Learned estimates of DFT results for real and hypothetical materials (not first-principles results):

Compound, Space group, Case, Theory, Remark, Result
HfMg2Zn3, "P4/mmm, #123", -, ML-r²SCAN, -, ΔHf -0.14 eV per atom
CaFe3Si2, "P63/mmc, #194", -, "ML-r2SCAN, quasi-harmonic to first order", -, mean linear thermal expansion coefficient at 300 K from r2SCAN 11.4 10⁻⁶/K
Ba2O13Ti2V2Zr, "Cm, #8", -, ML-r²SCAN, -, ε_elec from r2SCAN 4.50
O6Te2Zr, "P21, #4", -, ML-r²SCAN, -, mh 3.7 m_e
body-centered tetragonal In, -, dilute Bi solute, ML-r²SCAN, -, dissolution energy from the elemental solute 0.36 eV
"film of Mo2N(101) (I41/amd) on La2O2Se(0001) (P-3m1), fit 3", -, -, ML-r2SCAN+rVV10 with HSE06 band edges, this method failed a lab check, n-SBH 0.99 eV
Co2Fe3O24P6S, "R3, #146", -, ML-r2SCAN+U, -, conduction-band effective mass 18.5 m_e
RhTi/a-HfSiO4, -, -, ML-r²SCAN, a learned potential made the glass; this method failed a lab check, EWF 4.16 eV
C8Se6Ta3, "P-31m, #162", (2-1-11) slab, ML-r²SCAN, -, surface energy 0.26 J/m²
TaC2O6, Imma, "(110) surface, from the bulk band edges", ML-HSE06, -, ionization potential (IP) 8.78 eV
Al8B17Sc, "P-4m2, #115", (001) slab, ML-LDA, -, surface energy 1.80 J/m²
CoGePa, "P63mc, #186", "Pa and Co on each other's sites, charge: 0", ML-r²SCAN, -, formation energy of a close antisite pair 3.20 eV
Ca2O6PdTa, "P21/m, #11", "(12-1) slab, from the bulk band edges", ML-r2SCAN+U, -, ionization potential (IP) 5.74 eV
Ta2Si(112) (I4/mcm)/GaP(110) (F-43m) interface, -, -, ML-r2SCAN+rVV10, this method failed a lab check, work of separation per unit area 2.61 J/m²
a-GeAsTeSe (atomic ratio Ge:As:Te:Se = 44:16:34:6), -, -, ML-r2SCAN+rVV10, a learned potential made the glass, mass density 5.29 g/cm³
Mg4TiGe3O12, R-3, -, ML-r²SCAN, -, ΔHf -2.55 eV per atom
TlCeSe2, P63/m, -, ML-r2SCAN+rVV10 and HSE06, -, static dielectric constant κ 18.8
TmNiSb(110) (F-43m) on AlAs(110) (F-43m), -, -, ML-r2SCAN+rVV10 with HSE06 band edges, 4f levels left out, VBM of TmNiSb relative to AlAs 1.03 eV
Ga6SeO12, P-1, -, ML-r²SCAN, -, "average LTC at 300 K excluding isotope scattering, from r2SCAN Boltzmann transport calculations 6.8 W/mK"
C15H6BrNO3, "P-1, #2", -, ML-r2SCAN+rVV10, -, ΔHf -0.07 eV per atom
Na8N2Te, P-42m, -, ML-r²SCAN, without LO-TO splitting, highest phonon wavenumber at q = 0 (without LO–TO splitting) 478 1/cm
ScAl3Te6, P-31c, Sb on Te's site, "an ML model of the study of a defect (r2SCAN+rVV10, against HSE06's band edges)", further charges may be stable, E_f(defect) at EF = (EV + EC)/2 for the most favorable chemical potentials 1.14 eV
Al4TlCuAsO10, C2/c, "neutral As vacancy, As-rich", ML-r²SCAN, -, ΔEf 8.09 eV
AgMgPS4, "Pna21, #33", -, ML-HSE06, -, predicted energy band gap 3.46 eV